A fitted model's guesses for known or invented materials (not calculations)

Calculations on WYO4Br (P-1) with ML-DFT-r2SCAN yield an estimated bandgap energy of 2.92 eV.
With ML-DFT-r2SCAN, we obtain for SmSeF (P4/nmm) (at 300 K) an isotopically pure lattice thermal conductivity of 4.8 W/m-K.
Calculations on F incorporated on the O sublattice in LaCuOS (lanthanum copper oxysulfide) (P4/nmm) (growth conditions giving the lowest defect formation energy) with ML-r²SCAN with HSE06 band edges (remark: further charges may be stable) yield a midgap formation energy of 0.76 eV.
With ML-r²SCAN with HSE06 band edges, we obtain for a film of BaSi6 on Si(111), with N segregation (remark: this method failed a lab check) an n-type Schottky barrier of 0.65 eV.
Calculations on K2PrGdAg4I12 (C2) with ML-r²SCAN+rVV10 yield a shear modulus of elasticity of 5.9 GPa.
Calculations on Hg2BaTe3 (Imm2) with ML-DFT-r2SCAN yield an estimated bandgap energy of 0.48 eV.
Calculations on VKOBr4 (C2) with ML-r²SCAN+rVV10 yield an estimated bandgap energy of 0.95 eV.
With ML-DFT-HSE06, we obtain for TiGdO2N (P21) an estimated bandgap energy of 3.04 eV.
Calculations on amorphous W0.66Mg0.34Ox with ML-DFT-r2SCAN (remark: a learned potential made the glass) yield a dielectric constant κ (static) of 9.7.
Calculations on amorphous Hf65Zr26La9 oxynitride with 18% N with ML-r²SCAN+rVV10 (remark: a learned potential made the glass) yield a ρ of 8.28 g/cm³.
With ML-DFT-r2SCAN, we obtain for Sr in Pt at 550 K a grain boundary segregation free energy of -1.52 eV.
Calculations on the (001) face of Mn2HfCN2 (Immm) with an ML model of the study of adsorption in HSE06+D4 (starting from r²SCAN's structures) yield a S adsorption energy (HSE06+D4) of -0.84 eV.